* Hf2Ni on BeTe(001): ML-r2SCAN interface energy 0.46 J/m²
* amorphous Si65Al24La11 oxynitride with 33% N: ML-HSE06 (remark: a learned potential made the glass) predicted gap with tail states 4.44 eV
* Bi-doped Mo at 800 K: ML-r2SCAN free energy of segregation to grain boundaries -1.61 eV
* 1L WSSe (S side down) in contact with Zn(0001): ML-r²SCAN+rVV10 unrelaxed work of separation 0.45 J/m²
* crystalline MoFeN2 on amorphous ZrO2 with 7 O/nm² between them: ML-r2SCAN (remark: a learned potential made the glass) unrelaxed work of separation 3.43 J/m²
* orthorhombic AgInSnSe4 (Imma): ML-r²SCAN+rVV10 predicted band gap 0.10 eV
* Fm-3m CdO(100) with a Fd-3m ZrW2(111) overlayer, lattice match 2: ML-r²SCAN+rVV10 (remark: this method failed a lab check) work of separation 3.70 J/m²
* amorphous Ga0.96Al0.04O1.5: ML-r²SCAN with HSE06's shift (remark: a learned potential made the glass; this method failed a lab check) predicted Tauc gap 3.34 eV
* triclinic Ca9Ta2P3O22 (P-1): ML-r2SCAN static permittivity 15.5
* orthorhombic ordered Hg0.5Mg0.5O (Pnma): ML-r2SCAN mean lattice thermal conductivity with one isotope of each element at 300 K by the Boltzmann equation in r2SCAN 9.8 W/(m K)
* R-3m B6O(0001) deposited on Amm2 BaTiO3(010): ML-r²SCAN+rVV10 with HSE06 band edges valence offset (film less substrate) 1.23 eV
* amorphous Si0.97Sr0.03O1.97: ML-r2SCAN (remark: a learned potential made the glass) formation energy -2.93 eV/atom
* ScCo6Ge6 (P6/mmm), (20-21) surface: ML-BEEF-vdW, on RPBE's structures adsorption energy of O by BEEF-vdW -0.85 eV
* spinel-type Li2MoO4: ML-r²SCAN+U bulk modulus 74 GPa
* monoclinic K2InAlS4 (C2/c): ML-r2SCAN bulk modulus 29.6 GPa
* monoclinic Mg3Mo2O9 (P2_1/m): ML-HSE06 electronic permittivity 2.81
* tetragonal CaRuRhB2 (I-4m2), (001) slab: ML-PBEsol surface energy 1.30 J/m2
* rhombohedral Eu2Th2UO10 (R-3m), (10-14) slab: ML-r2SCAN surface energy 0.89 J/m2
* amorphous aluminum tellurium lanthanum oxynitride (Te/(Al+Te+La) = 0.24, La/(Al+Te+La) = 0.1, N/(N+O) = 0.12): ML-r2SCAN (remark: a learned potential made the glass) predicted gap with tail states 2.74 eV
* largely disordered Cr3Ca deposited on amorphous HfO2: ML-r2SCAN (remark: a learned potential made the glass; this method failed a lab check) effective work function 3.43 eV
* Fm-3m ThN(100) on Pm-3m BaSnO3(100): ML-r²SCAN+rVV10 (remark: this method failed a lab check) work of separation 3.39 J/m²
* amorphous silicon aluminum oxynitride (Al/(Si+Al) = 0.2, N/(N+O) = 0.77): ML-r²SCAN+rVV10 (remark: a learned potential made the glass) density 2.98 g/cm³
* tetragonal Al3Os5 (P4/mmm): ML-r2SCAN shear modulus 146 GPa
* orthorhombic Na6Mg5Ga6Si3Pt6 (Pmm2): ML-r2SCAN bulk modulus 63 GPa
* Sr4GeTe4Se (R3m), (10-17) surface: ML-r2SCAN surface energy 0.38 J/m2
* tetragonal Hf5CoIn4 (P4/mmm): ML-r2SCAN plasma frequency 3.62 eV
* Al(001) on GeO2(110) (rutile structure): ML-r²SCAN+rVV10 with HSE06 band edges electron barrier 0.39 eV
* monoclinic InAl2Sb3 (Cc), substitutional cobalt on the indium site (CoIn), in the growth that favours it most: ML-r²SCAN+rVV10 with HSE06 band edges (remark: further charges may be stable) formation energy with Fermi level in mid gap 1.53 eV
* Mg2Sn2As3P (C2), (001) surface, from the bulk band edges: ML-r²SCAN+rVV10 ionization energy 4.79 eV
* tetragonal In2P3S3O6 (P4/mbm): ML-r²SCAN and r²SCAN+rVV10 static permittivity 9.5
* orthorhombic FeSi (Pnma), (112) slab: ML-r2SCAN work function 4.66 eV
* 1L GaS in contact with AuIn2(111): ML-r²SCAN+rVV10 unrelaxed work of separation 0.28 J/m²